Compound, Method, Remark, Ideal work of separation (W_sep) [J/m²]
In(101) on Ti2N(111) (anti-rutile structure), ML-r²SCAN+rVV10, this method failed a lab check, 1.85
CuZn(110)/yttrium fluoride (010), ML-r²SCAN+rVV10, this method failed a lab check, 0.32
ruthenium(0001)/tantalum(V) nitride (011), ML-r²SCAN+rVV10, this method failed a lab check, 2.24
antimony(0001)/PdCoO2(01−12), ML-r²SCAN+rVV10, this method failed a lab check, 0.84
ruthenium(0001)/Ti-terminated titanium tin carbide (0001), ML-r²SCAN+rVV10, this method failed a lab check, 5.67
antimony(0001)/nickel monosilicide (011), ML-r²SCAN+rVV10, this method failed a lab check, 0.99
cadmium(0001)/W-terminated ditungsten boride (001), ML-r²SCAN+rVV10, this method failed a lab check, 2.72
rhenium(0001)/lanthanum oxychloride (001), ML-r²SCAN+rVV10, this method failed a lab check, 0.59
nickel(001)/B-terminated ditantalum boride (001), ML-r²SCAN+rVV10, this method failed a lab check, 5.20
titanium aluminide (101)/potassium tantalate (110), ML-r²SCAN+rVV10, this method failed a lab check, 1.64
cobalt aluminide (110)/lanthanum phosphate (001), ML-r²SCAN+rVV10, this method failed a lab check, 0.80
Cd(0001) on Ta2C(01−12) (anti-CdI2 structure), ML-r²SCAN+rVV10, this method failed a lab check, 2.52
potassium(110)/aluminum fluoride (01−12), ML-r²SCAN+rVV10, this method failed a lab check, 0.70
nickel(001)/zinc aluminate (001), ML-r²SCAN+rVV10, this method failed a lab check, 1.38
calcium(111)/SnO2-terminated barium stannate (001), ML-r²SCAN+rVV10, this method failed a lab check, 2.99
Ga(010) on LaAlO3(10−10) (rhombohedral perovskite structure), ML-r²SCAN+rVV10, this method failed a lab check, 0.90
K(110) on AlF3(11−20) (rhombohedral trifluoride structure), ML-r²SCAN+rVV10, this method failed a lab check, 0.52
lead(111)/bismuth oxide (010), ML-r²SCAN+rVV10, this method failed a lab check, 0.37
CuZn(110)/C54-structured titanium disilicide (001), ML-r²SCAN+rVV10, this method failed a lab check, 2.79
Sb(0001) on KMgF3(110) (cubic perovskite structure), ML-r²SCAN+rVV10, this method failed a lab check, 0.23
tantalum(110)/magnesium titanate (10−14), ML-r²SCAN+rVV10, this method failed a lab check, 2.04
Ce(001) on MoSi2(001) (molybdenum disilicide structure), ML-r²SCAN+rVV10, this method failed a lab check, 3.40
platinum(001)/N-terminated tungsten carbide-structured tantalum nitride (10−12), ML-r²SCAN+rVV10, this method failed a lab check, 2.62
gold(111)/dititanium nitride (101), ML-r²SCAN+rVV10, this method failed a lab check, 3.07